Surrogate-model predictions

At the ML-predicted r2SCAN+rVV10 level, a Ga₂Se₃(010) (Cc)/Mg₂Ge(110) (Fm3̄m) junction shows an interfacial work of separation of 0.96 J m-2. At the ML-predicted r2SCAN+rVV10 level, Pm-3m YbIn(111) on Pm-3m TmTl(110) shows an interfacial work of separation of 1.79 J m-2. According to ML-predicted r2SCAN+rVV10, a CaWO₄(001) (I4₁/a)/Bi₂Te₃(0001) (R3̄m) junction has an interfacial work of separation of 0.25 J m-2. According to ML-predicted r2SCAN+rVV10, a NbAs(001) (I4₁md)/LiBr(100) (Fm3̄m) junction (remark: this method failed a lab check: work of separation) has an interfacial work of separation of 0.93 J m-2. At the ML-predicted r2SCAN+rVV10 level, Pb(111) on N-ended TaN(0001) (tungsten carbide structure) (remark: this method has passed no lab check, and failed one on pairs that react) shows an interfacial work of separation of 1.61 J m-2. At the ML-predicted r2SCAN+rVV10 level, a NbN(101̄2) (P6̄m2)/HfTe₃(001) (P2₁/m) junction shows an interfacial work of separation of 1.95 J m-2. According to ML-predicted r2SCAN+rVV10, a FePd(001) (P4/mmm)/SrZnF₄(001) (I4₁/a) junction (remark: this method failed a lab check: work of separation) has an interfacial work of separation of 1.17 J m-2. According to ML-predicted r2SCAN+rVV10, Fm-3m Cu(110) on Fm-3m HoS(100) has an interfacial work of separation of 1.76 J m-2. At the ML-predicted r2SCAN+rVV10 level, a RuP₂(101) (Pnnm)/ZnTe(100) (F4̄3m) junction shows an interfacial work of separation of 1.31 J m-2. At the ML-predicted r2SCAN+rVV10 level, Cmcm CaAg(010) on P63/mmc CrSb(0001) shows an interfacial work of separation of 1.69 J m-2. At the ML-predicted r2SCAN+rVV10 level, an YB₄(100) (P4/mbm)/Ti₂Se(010) (Pnnm) junction shows an interfacial work of separation of 2.29 J m-2. At the ML-predicted r2SCAN+rVV10 level, a HfRu(110) (Pm3̄m)/GaSe(0001) (P6₃/mmc) junction (remark: this method failed a lab check: work of separation) shows an interfacial work of separation of 1.11 J m-2. According to ML-predicted r2SCAN+rVV10, an AgCu₂PS₄(010) (Pmn2₁)/BaAgP(112̄0) (P6₃/mmc) junction has an interfacial work of separation of 0.82 J m-2. At the ML-predicted r2SCAN+rVV10 level, a TmAu(100) (Pm3̄m)/TiO₂(112) (I4₁/amd) junction (remark: this method failed a lab check: work of separation) shows an interfacial work of separation of 2.45 J m-2. At the ML-predicted r2SCAN+rVV10 level, a TaC(100) (Fm3̄m)/CaHI(001) (P4/nmm) junction (remark: this method failed a lab check: work of separation) shows an interfacial work of separation of 0.36 J m-2. At the ML-predicted r2SCAN+rVV10 level, a ZnSe₂(100) (Pa3̄)/MgSe₂(110) (Pa3̄) junction shows an interfacial work of separation of 0.44 J m-2.